Task: estimate the ML model of a dielectric-dependent hybrid with spin–orbit coupling result for an AgNbO<sub>3</sub>/Ba<sub>x</sub>Sr<sub>1−x</sub>HfO<sub>3</sub> (x = 0.5) heterostructure, coherently strained to (001)-oriented LaGaO<sub>3</sub> (remark: this method failed a lab check).
Answer: electron barrier from the first layer into the second 2.64 eV

Task: estimate the ML-r²SCAN+rVV10, quasi-harmonic to first order result for RbEuSb [P1].
Answer: mean linear thermal expansion at 300 K by r2SCAN 20.5 10⁻⁶/K

Q: What does ML-r²SCAN+rVV10 give for a-Si<sub>0.82</sub>Nb<sub>0.18</sub>O<sub>0.315</sub>N<sub>1.184</sub> (remark: a learned potential made the glass)?
A: The Young's modulus is 192 GPa.

Task: estimate the ML-r²SCAN+U result for ScGeIrO6 [P-31c].
Answer: mean electron mass 5.2 m_e

Q: What does ML-r²SCAN with hybrid band edges give for amorphous Ta0.6Ge0.4O1.67N0.42 on monolayer WS2 (remark: a learned potential made the glass; this method failed a lab check)?
A: The electron barrier is 0.58 eV.

Q: What does ML-r²SCAN with HSE06's shift give for amorphous Sn39In34Si27 oxide (remark: a learned potential made the glass; this method failed a lab check)?
A: The predicted Tauc gap is 2.86 eV.

Q: What does ML-HSE06 with spin–orbit coupling give for Zn0.5Cd0.5Se/GaAs0.0625Sb0.9375 on InP(001) (remark: this method failed a lab check)?
A: The electron barrier from the first layer into the second is 0.58 eV.

Q: What does ML-r²SCAN+rVV10 give for the Ag(110)/1L WSSe (Se side down) junction?
A: The unrelaxed work of separation is 0.67 J/m².

Task: estimate the ML-r²SCAN result for amorphous 46.5MgO–15.5B<sub>2</sub>O<sub>3</sub>–13.5Al<sub>2</sub>O<sub>3</sub>–24.5SiO<sub>2</sub> (mol%) (remark: a learned potential made the glass).
Answer: static dielectric constant 6.85

Task: estimate the ML-r²SCAN+rVV10 with HSE06 band edges result for CuAu(101) on Sc2Si2O7(110) (thortveitite structure).
Answer: electron barrier 2.22 eV

Q: What does ML-r²SCAN with HSE06 band edges give for Pd on Ca's site in Ca2GeO4 [I4/mmm] (remark: further charges may be stable)?
A: The transition level above valence band (0/-1) is 3.37 eV.

Q: What does ML-HSE give for Ba3 O5 Zr1 [C2/c]?
A: The electronic permittivity is 3.78.